| Compound | Space group | Functional | E_form [eV atom⁻¹] |
|---|---|---|---|
| LiLaMo2O8 | I-4m2 | ML-r2SCAN | -2.60 |